The following values are all machine-learning estimates of the named functional's results, rather than calculations or measurements. Some random noise has been added.

Checked the ML-HSE06 sequential binding energy (energy with which the preformed neutral cluster holds one further neutral interstitial) for the Li_i defect attached to a single Be2V defect in diamond cubic Si (Fd-3m) and got 1.9 eV.
The predicted trapping energy (energy released when the neutral cluster binds one more neutral interstitial) for the complex formed when the nitrogen interstitial joins a monovacancy with four As substituted in its first shell in diamond-cubic germanium, using ML-HSE06, is 0.3 eV.
Within ML-HSE06, the complex binding energy (positive means attraction) for neutral pair from neutral constituents for arsenic on a lattice site paired with a chlorine interstitial defect (As(Si)–Cl(i)) in diamond cubic Si comes to about 0.6 eV.
What does ML-HSE06 give for the binding energy E_b for neutral defects (energy cost of separating the pair) of a defect pair of Ta at an interstitial site and S at the Si position (Ta_i–S_Si) in zinc-blende Si0.5Ge0.5 (ordered alloy phase)? about 1.35 eV.
Estimated binding energy of the complex for neutral pair from neutral constituents (energy released on pairing) for a defect pair of Y at a substitutional site and Ru at a substitutional site in α-Ge (ML-HSE06): 1.4 eV.
The ML-HSE06 result for the trap binding energy (last interstitial only, all species neutral, positive if trapped) of hafnium at an interstitial site added to a vacancy decorated with one Al on adjacent substitutional sites in diamond-cubic germanium is about 2.42 eV.
The binding energy of the complex (neutral pair from neutral constituents, energy cost of separating the pair) obtained with ML-HSE06 for a Li–Mn defect pair (Li_{Ge}–Mn_{Ge}) in diamond-cubic Ge (Fd-3m) is 1.2 eV.
The ML-HSE06 functional places the binding energy E_b for neutral pair from neutral constituents (energy released on pairing) for Te on Ge's site next to interstitial F in diamond-cubic Ge (Fd-3m) at 1.5 eV.
Property: binding energy (positive if they attract) (between neutral defects); system: La on Ge's site next to interstitial Na in zinc-blende SiGe (F-43m, an ordered alloy); ML-HSE06 value: about 2.22 eV.
Turning to the complex formed by a Ba substitutional and Zr at an interstitial site in diamond-cubic germanium, the ML-HSE06 association energy (neutral pair from neutral constituents, positive if bound) amounts to 2.6 eV.
The ML-HSE06 value of the total association energy (energy released when the vacancy and all dopants come together, all species neutral) for a vacancy decorated with one Sn and two Te on adjacent substitutional sites in diamond cubic Si (Fd-3m) is 6.4 eV.
According to ML-HSE06, the binding energy (energy cost of separating the pair) for neutral pair from neutral constituents for substitutional Zr next to substitutional Se (ZrSi–SeSi) in silicon-I equals 1.58 eV.
If you need the association energy (neutral pair from neutral constituents, > 0 is attractive) for Pt substituting for Si complexed with Sb substituting for Si in zinc-blende SiGe (ordered alloy structure), ML-HSE06 gives 1.5 eV.
The ML-HSE06 number for the incremental interstitial binding energy of the complex formed when sulfur at an interstitial site joins a monovacancy with one Sn substituted in its first shell in germanium (Ge) (remark: all defects neutral) is about 2.9 eV.
The complex binding energy (> 0 is attractive) for neutral pair from neutral constituents that ML-HSE06 assigns to a scandium interstitial defect paired with an oxygen interstitial defect in Si is 1.04 eV.
The short answer is that the ML-HSE06 binding energy of the complex (neutral pair from neutral constituents, positive means attraction) for the (V_Ge + Ni_Si) complex in zinc blende Si0.5Ge0.5 (F-43m, #216, ordered alloy structure) is about 1.65 eV.
